Machine-learning estimates, not calculations

When I4/mcm TlInSe2(100) on F-43m GaAs(111)A is calculated with surrogate r2SCAN+rVV10, the work of separation per unit area is 0.47 J/m^2.
When a Ni3Se2 (10-11)/Mo3B2 (201) junction is calculated with surrogate r2SCAN+rVV10, the work of separation per unit area is 2.38 J/m^2.
When a Cr3C (001)/MnO2 (101) junction is calculated with surrogate r2SCAN+rVV10 (remark: this method failed a lab check: work of separation), the work of separation per unit area is 4.31 J/m^2.
We ran surrogate r2SCAN+rVV10 on a Pt2Ge3 (201)/MgB2 (10-10) junction and found that its work of separation per unit area is 2.57 J/m^2.
When a CoSi (111)/Mg2SiO4 (101) junction is calculated with surrogate r2SCAN+rVV10 (remark: this method failed a lab check: work of separation), the work of separation per unit area is 1.56 J/m^2.
When an YB4 (100)/ThO2 (111) junction is calculated with surrogate r2SCAN+rVV10 (remark: this method failed a lab check: work of separation), the work of separation per unit area is 1.35 J/m^2.
When a WB (001)/Bi12SiO20 (100) junction is calculated with surrogate r2SCAN+rVV10 (remark: this method failed a lab check: work of separation), the work of separation per unit area is 1.4 J/m^2.
When P63/mmc Tl(0001) on I-42m Cu2CdSiTe4(001) is calculated with surrogate r2SCAN+rVV10 (remark: this method failed a lab check: work of separation), the work of separation per unit area is 0.57 J/m^2.
When a CuAu (001)/KSnAs (10-10) junction is calculated with surrogate r2SCAN+rVV10 (remark: this method failed a lab check: work of separation), the work of separation per unit area is 1.58 J/m^2.
When a bcc W (100)/SrSi6N8 (100) junction is calculated with surrogate r2SCAN+rVV10 (remark: this method failed a lab check: work of separation), the work of separation per unit area is 3.62 J/m^2.
When the Hf (0001)/B-terminated TiB2 (0001) interface is calculated with surrogate r2SCAN+rVV10 (remark: this method has passed no lab check, and failed one on pairs that react), the interface separation energy is 7.87 J/m^2.
When a TaNi3 (010)/Pd3S (001) junction is calculated with surrogate r2SCAN+rVV10, the work of separation per unit area is 4.43 J/m^2.